amorphous SiO2/HfO2 with an oxide layer of 50% Lu and 50% P by ML-r2SCAN meta-GGA (remark: a learned potential made the glass; this method failed a lab check; the HfO2 is largely crystalline) -> V<sub>th</sub> shift -0.267 V
amorphous SiO2/HfO2 with an oxide layer of 75% Nb and 25% U by ML-r2SCAN meta-GGA (remark: a learned potential made the glass; this method failed a lab check; the HfO2 is largely crystalline) -> V<sub>th</sub> shift -0.259 V
a-SiO<sub>2</sub>/a-HfO<sub>2</sub> interface with Th–Hg oxide interlayer (cation ratio 75:25) by ML-r2SCAN meta-GGA (remark: a learned potential made the glass; this method failed a lab check; the HfO2 is largely crystalline) -> V<sub>th</sub> shift -0.597 V
a-SiO<sub>2</sub>/a-HfO<sub>2</sub> interface with Ti–Sc oxide interlayer (cation ratio 75:25) by ML-r2SCAN meta-GGA (remark: a learned potential made the glass; this method failed a lab check; the HfO2 is largely crystalline) -> V<sub>th</sub> shift -0.066 V
a-SiO<sub>2</sub>/a-HfO<sub>2</sub> interface with Ra–La oxide interlayer (cation ratio 75:25) by ML-r2SCAN meta-GGA (remark: a learned potential made the glass; this method failed a lab check; the HfO2 is largely crystalline) -> V<sub>th</sub> shift -1.025 V
amorphous SiO2/HfO2 with an oxide layer of 50% Mg and 50% Zr by ML-r2SCAN meta-GGA (remark: a learned potential made the glass; this method failed a lab check; the HfO2 is largely crystalline) -> V<sub>th</sub> shift -0.186 V
a-SiO<sub>2</sub>/a-HfO<sub>2</sub> interface with Th–Y oxide interlayer (cation ratio 50:50) by ML-r2SCAN meta-GGA (remark: a learned potential made the glass; this method failed a lab check; the HfO2 is largely crystalline) -> V<sub>th</sub> shift -0.380 V
a-SiO<sub>2</sub>/a-HfO<sub>2</sub> interface with Nb–Tb oxide interlayer (cation ratio 50:50) by ML-r2SCAN meta-GGA (remark: a learned potential made the glass; this method failed a lab check; the HfO2 is largely crystalline) -> V<sub>th</sub> shift -0.189 V
a-SiO<sub>2</sub>/a-HfO<sub>2</sub> interface with Ra–Pr oxide interlayer (cation ratio 75:25) by ML-r2SCAN meta-GGA (remark: a learned potential made the glass; this method failed a lab check; the HfO2 is largely crystalline) -> V<sub>th</sub> shift -1.014 V
a-SiO<sub>2</sub>/a-HfO<sub>2</sub> interface with P–Sc oxide interlayer (cation ratio 50:50, total cation dose 10.9×10¹⁴ cm⁻²) by ML-r2SCAN meta-GGA (remark: a learned potential made the glass; this method failed a lab check; the HfO2 is largely crystalline) -> V<sub>th</sub> shift -0.279 V
amorphous SiO2/HfO2 with an oxide layer of 50% Sm and 50% Sn, at 3.6×10¹⁴ cations/cm² by ML-r2SCAN meta-GGA (remark: a learned potential made the glass; this method failed a lab check; the HfO2 is largely crystalline) -> V<sub>th</sub> shift -0.259 V
amorphous SiO2/HfO2 with an oxide layer of 75% Sn and 25% Pr by ML-r2SCAN meta-GGA (remark: a learned potential made the glass; this method failed a lab check; the HfO2 is largely crystalline) -> V<sub>th</sub> shift -0.182 V
amorphous SiO2/HfO2 with an oxide layer of 75% B and 25% Pb by ML-r2SCAN meta-GGA (remark: a learned potential made the glass; this method failed a lab check; the HfO2 is largely crystalline) -> V<sub>th</sub> shift -0.513 V
a-SiO<sub>2</sub>/a-HfO<sub>2</sub> interface with Li–Ga oxide interlayer (cation ratio 75:25) by ML-r2SCAN meta-GGA (remark: a learned potential made the glass; this method failed a lab check; the HfO2 is largely crystalline) -> V<sub>th</sub> shift -0.702 V
amorphous SiO2/HfO2 with an oxide layer of 75% Al and 25% V by ML-r2SCAN meta-GGA (remark: a learned potential made the glass; this method failed a lab check; the HfO2 is largely crystalline) -> V<sub>th</sub> shift 0.123 V
a-SiO<sub>2</sub>/a-HfO<sub>2</sub> interface with Ca–Yb oxide interlayer (cation ratio 50:50, total cation dose 3.6×10¹⁴ cm⁻²) by ML-r2SCAN meta-GGA (remark: a learned potential made the glass; this method failed a lab check; the HfO2 is largely crystalline) -> V<sub>th</sub> shift -0.602 V
a-SiO<sub>2</sub>/a-HfO<sub>2</sub> interface with Lu–In oxide interlayer (cation ratio 75:25) by ML-r2SCAN meta-GGA (remark: a learned potential made the glass; this method failed a lab check; the HfO2 is largely crystalline) -> V<sub>th</sub> shift -0.193 V
amorphous SiO2/HfO2 with an oxide layer of 50% C and 50% Th by ML-r2SCAN meta-GGA (remark: a learned potential made the glass; this method failed a lab check; the HfO2 is largely crystalline) -> V<sub>th</sub> shift -0.493 V
a-SiO<sub>2</sub>/a-HfO<sub>2</sub> interface with Mo–In oxide interlayer (cation ratio 75:25) by ML-r2SCAN meta-GGA (remark: a learned potential made the glass; this method failed a lab check; the HfO2 is largely crystalline) -> V<sub>th</sub> shift -0.233 V
a-SiO<sub>2</sub>/a-HfO<sub>2</sub> interface with B–Ta oxide interlayer (cation ratio 75:25) by ML-r2SCAN meta-GGA (remark: a learned potential made the glass; this method failed a lab check; the HfO2 is largely crystalline) -> V<sub>th</sub> shift -0.218 V
amorphous SiO<sub>2</sub>/HfO<sub>2</sub> stack with a layer of promethium oxide by ML-r2SCAN meta-GGA (remark: a learned potential made the glass; this method failed a lab check; the HfO2 is largely crystalline) -> V<sub>th</sub> shift -0.546 V
a-SiO<sub>2</sub>/a-HfO<sub>2</sub> interface with Ga–Tc oxide interlayer (cation ratio 50:50) by ML-r2SCAN meta-GGA (remark: a learned potential made the glass; this method failed a lab check; the HfO2 is largely crystalline) -> V<sub>th</sub> shift -0.064 V
a-SiO<sub>2</sub>/a-HfO<sub>2</sub> interface with Al–U oxide interlayer (cation ratio 75:25) by ML-r2SCAN meta-GGA (remark: a learned potential made the glass; this method failed a lab check; the HfO2 is largely crystalline) -> V<sub>th</sub> shift 0.090 V
a-SiO<sub>2</sub>/a-HfO<sub>2</sub> interface with Ce–Y oxide interlayer (cation ratio 75:25) by ML-r2SCAN meta-GGA (remark: a learned potential made the glass; this method failed a lab check; the HfO2 is largely crystalline) -> V<sub>th</sub> shift -0.459 V
a-SiO<sub>2</sub>/a-HfO<sub>2</sub> interface with Mg–Mo oxide interlayer (cation ratio 75:25) by ML-r2SCAN meta-GGA (remark: a learned potential made the glass; this method failed a lab check; the HfO2 is largely crystalline) -> V<sub>th</sub> shift -0.279 V
a-SiO<sub>2</sub>/a-HfO<sub>2</sub> interface with Sr–Nb oxide interlayer (cation ratio 75:25) by ML-r2SCAN meta-GGA (remark: a learned potential made the glass; this method failed a lab check; the HfO2 is largely crystalline) -> V<sub>th</sub> shift -0.963 V
a-SiO<sub>2</sub>/a-HfO<sub>2</sub> interface with U–Lu oxide interlayer (cation ratio 75:25) by ML-r2SCAN meta-GGA (remark: a learned potential made the glass; this method failed a lab check; the HfO2 is largely crystalline) -> V<sub>th</sub> shift -0.140 V
a-SiO<sub>2</sub>/a-HfO<sub>2</sub> interface with PoO_x interlayer (Po dose 10.9×10¹⁴ cm⁻²) by ML-r2SCAN meta-GGA (remark: a learned potential made the glass; this method failed a lab check; the HfO2 is largely crystalline) -> V<sub>th</sub> shift -0.844 V
a-SiO<sub>2</sub>/a-HfO<sub>2</sub> interface with Cs–Tb oxide interlayer (cation ratio 75:25) by ML-r2SCAN meta-GGA (remark: a learned potential made the glass; this method failed a lab check; the HfO2 is largely crystalline) -> V<sub>th</sub> shift -1.762 V
amorphous SiO2/HfO2 with an oxide layer of 75% Nb and 25% Po by ML-r2SCAN meta-GGA (remark: a learned potential made the glass; this method failed a lab check; the HfO2 is largely crystalline) -> V<sub>th</sub> shift -0.645 V
a-SiO<sub>2</sub>/a-HfO<sub>2</sub> interface with BiO_x interlayer (Bi dose 10.9×10¹⁴ cm⁻²) by ML-r2SCAN meta-GGA (remark: a learned potential made the glass; this method failed a lab check; the HfO2 is largely crystalline) -> V<sub>th</sub> shift -0.719 V
amorphous SiO2/HfO2 with an oxide layer of 75% Pr and 25% Ge by ML-r2SCAN meta-GGA (remark: a learned potential made the glass; this method failed a lab check; the HfO2 is largely crystalline) -> V<sub>th</sub> shift -0.486 V